Properties predicted by machine learning for real and hypothetical materials:

[ML-r²SCAN+rVV10] indium(I) iodide (001) [Cmcm] with a tantalum phosphide (001) [I41md] overlayer (remark: this method failed a lab check): work of separation = 2.08 J/m²
[ML-r²SCAN+rVV10] two-layer Sr3Fe2O5Br2 (remark: this method failed a lab check): work of separation = 0.317 J/m²
[ML-HSE06 with spin-orbit coupling] bismuth scandium telluride BiSc3Te2 (I4/mmm, tetragonal): estimated band gap = 0.00 eV
[ML-DFT (r2SCAN)] Co in Pt at 450 K: free energy of segregation to grain boundaries = 0.04 eV
[ML-r²SCAN0] sodium mercury zinc fluoride Na16Hg7ZnF32 (Pmmm, orthorhombic): energy of formation = -2.51 eV/atom
[ML-hybrid DFT (HSE06)] beryllium scandium sulfide BeSc8S16 (P-3m1, trigonal): estimated band gap = 0.17 eV
[ML-r²SCAN+rVV10] Sn20.5In6.5W5.5O67.4 glass (remark: a learned potential made the glass): density = 6.68 g/cm³
[ML-DFT (r2SCAN)] GaNbBa2SbPO7 (Cm, monoclinic): energy of formation = -2.54 eV/atom
[ML-DFT (r2SCAN)] intermetallic Cr2Ti (Fddd, orthorhombic), (101) facet: work function = 3.80 eV
[ML-r²SCAN+rVV10] barium stannate (110) [Pm-3m] with an YCuS2 (100) [Pnma] overlayer (remark: this method failed a lab check): work of separation = 1.43 J/m²
[ML-r²SCAN+rVV10 with HSE06 band edges] barium germanate (100) [Pm-3m] covered by titanium cobalt antimonide (100) [F-43m]: valence offset (film less substrate) = 1.81 eV
[ML-r²SCAN+rVV10] strontium aluminum telluride SrAl2Te4 (P4/nbm, tetragonal) (remark: without LO-TO splitting): top optical phonon = 371 cm-1